Estimated by a model fitted to DFT

formula & case & method & remark & result \\
\hline
4H-SiC & Zr_Si substitutional defect adjacent to P occupying one Si site & estimated HSE06 & shallow levels aren't counted & E_C − ε(+1/0) 0.65 eV \\
monoclinic HfO2 & complex of one Ca atom in place of a host Hf atom and the N interstitial at nearest-neighbour separation & ML-HSE06 & shallow levels aren't counted & transition level for 0/-1 relative to the VBM 2.5 eV \\
monoclinic ZrO2 & Ag atom occupying a Zr site next to substitutional Ca on the Zr sublattice & surrogate HSE06 & shallow levels aren't counted & transition level above valence band (-1/-3) 1.62 eV \\